Learned estimates of DFT results for known or invented materials (not simulated directly):

| Formula | Symmetry | System | Theory | Remark | E_form (EF at midgap) [eV] |
|---|---|---|---|---|---|
| zinc tetraphosphide | P41212, No. 92 | Si substituting for P (SiP), in the growth regime where the defect forms most readily | ML-r2SCAN with HSE06 band edges | further charges may be stable | 0.7 |
| lanthanum oxide | Ia-3, No. 206 | interstitial Li (Li_i), in the growth regime where the defect forms most readily | ML-r2SCAN with HSE06 band edges | further charges may be stable | -1.0 |
| Hf2N2Se | P63/mmc, No. 194 | C substituting for N (CN), in the growth regime where the defect forms most readily | ML-r2SCAN with HSE06 band edges | further charges may be stable | 1.5 |
| Sr3Si8P14 | P21/c, No. 14 | As substituting for P (AsP), in the growth regime where the defect forms most readily | ML-r2SCAN with HSE06 band edges | further charges may be stable | 0.0 |